- largely disordered La3Hf on amorphous HfO2: ML-DFT (r2SCAN) (remark: a learned potential made the glass; this method failed a lab check) Φ_m,eff 3.33 eV
- K2Al2TcO6 in C2/m: ML-DFT (r2SCAN) estimated energy gap 2.31 eV